Formula; Symmetry; Theory; Remark; Result
cubic CaInAu4; F-43m; ML-r²SCAN; -; ħω_p 5.11 eV
tetragonal OsTa2Ir(210) surface; P4/nmm; ML-r²SCAN; -; specific surface energy 2.77 J m-2
CaMg2PN; Cmcm; ML-r²SCAN; without LO-TO splitting; ω_max(Γ) 573 cm⁻¹
hexagonal La2GaAl2Ge; P-6m2; ML-r²SCAN; -; rigidity modulus 55 GPa
bilayer LaOI; -; ML-r2SCAN+rVV10; this method failed a lab check; work of adhesion (Wad) 0.257 J m-2
cubic MgTiRhGa; F-43m; ML-r²SCAN; without LO-TO splitting; ω_max(Γ) 318 cm⁻¹
glassy Sb7Te33Se60 (at.%); -; ML-r2SCAN+D3; a learned potential made the glass; energy of formation (E_form) 0.05 eV/atom
β-Al1.25Ga0.75O3/β-Al0.75In0.5Ga0.75O3 on β-Al0.25Ga1.75O3(010); -; an ML model of a dielectric-dependent hybrid with spin–orbit coupling; this method failed a lab check; valence-band edge of β-Al1.25Ga0.75O3 above that of β-Al0.75In0.5Ga0.75O3 -0.13 eV